# Neural-network predictions for materials that may not exist

At the ML-HSE06 hybrid DFT level, the (010) face of NaBi<sub>3</sub>S<sub>5</sub> (C2/m) (from the bulk band edges) shows an ionization energy of 5.4 eV.
At the ML-r2SCAN meta-GGA level, the (20-1) surface of Sr2Fe2As2O (C2/m) (from the bulk band edges) shows an ionization energy of 3.7 eV.
According to ML-r2SCAN meta-GGA, the (20-1) face of Sr<sub>2</sub>LaBiO<sub>6</sub> (C2/m) (from the bulk band edges) has an ionization energy of 4.8 eV.
At the ML-HSE06 hybrid DFT level, the (010) face of C<sub>6</sub>H<sub>8</sub>Li<sub>2</sub>O<sub>10</sub>S<sub>2</sub> (P-1) (from the bulk band edges) shows an ionization energy of 6.8 eV.
According to ML-r2SCAN+U, the (001) face of copper(II) diselenite (C2/c) (from the bulk band edges) has an ionization energy of 6.0 eV.
According to ML-r2SCAN meta-GGA, the (21-31) face of YWN<sub>3</sub> (R3c) (from the bulk band edges) has an ionization energy of 5.7 eV.
According to ML-HSE06 hybrid DFT, the (111) face of Ba<sub>3</sub>SiBr<sub>2</sub> (Fddd) (from the bulk band edges) has an ionization energy of 2.4 eV.
According to ML-r2SCAN+U, the (10-11) face of magnesium titanium trioxide (R-3) (from the bulk band edges) has an ionization energy of 7.7 eV.
At the ML-HSE06 hybrid DFT level, the (001) face of LaMnSbP<sub>2</sub>O<sub>6</sub> (P-1) (from the bulk band edges) shows an ionization energy of 5.8 eV.
According to ML-HSE06 hybrid DFT, the (010) face of Bi<sub>2</sub>HgO<sub>4</sub> (C2/m) (from the bulk band edges) has an ionization energy of 5.9 eV.
At the ML-HSE06 hybrid DFT level, the (10-10) surface of Tb3TeO6(AsO3) (P63) (from the bulk band edges) (remark: 4f levels left out) shows an ionization energy of 7.4 eV.
At the ML-HSE06 hybrid DFT level, the (120) surface of BiAlO3 (Pbam) (from the bulk band edges) shows an ionization energy of 6.8 eV.
At the ML-r2SCAN+rVV10 level, the (10-10) surface of Nd6Ge3Se14 (P3) (from the bulk band edges) (remark: 4f levels left out) shows an ionization energy of 4.9 eV.
According to ML-r2SCAN meta-GGA, the (20-1) face of Lu<sub>4</sub>Cu<sub>2</sub>GeS<sub>9</sub> (Cc) (from the bulk band edges) has an ionization energy of 5.6 eV.
According to ML-r2SCAN meta-GGA, the (110) face of MgSe<sub>2</sub> (Pa-3) (from the bulk band edges) has an ionization energy of 5.7 eV.
At the ML-r2SCAN+rVV10 level, the (120) surface of C14H16P2O8Zn (P-1) (from the bulk band edges) shows an ionization energy of 6.3 eV.
According to ML-HSE06 hybrid DFT, the (100) surface of CuB2S4O16 (P-1) (from the bulk band edges) has an ionization energy of 10.4 eV.
At the ML-r2SCAN meta-GGA level, the (1-10) face of BaBi<sub>6</sub>O<sub>4</sub>(AsO<sub>4</sub>)<sub>4</sub> (P-1) (from the bulk band edges) shows an ionization energy of 6.6 eV.
According to ML-r2SCAN+rVV10, the (0001) face of radium oxide (P6<sub>3</sub>/mmc) (from the bulk band edges) has an ionization energy of 3.1 eV.
According to ML-r2SCAN meta-GGA, the (001) face of BaMgSi (Pnma) (from the bulk band edges) has an ionization energy of 1.8 eV.
At the ML-r2SCAN meta-GGA level, the (112) face of Ba<sub>2</sub>SrH<sub>4</sub>Cl<sub>2</sub> (I4/mmm) (from the bulk band edges) shows an ionization energy of 4.2 eV.
According to ML-r2SCAN meta-GGA, the (100) surface of Mg16Sn15SiP32 (I-4) (from the bulk band edges) has an ionization energy of 5.7 eV.
At the ML-r2SCAN meta-GGA level, the (110) surface of La2W3O12 (P-421m) (from the bulk band edges) shows an ionization energy of 8.1 eV.
According to ML-HSE06 hybrid DFT, the (001) face of BH<sub>2</sub>C<sub>2</sub>S<sub>3</sub>N<sub>2</sub> (P2<sub>1</sub>/c) (from the bulk band edges) has an ionization energy of 6.4 eV.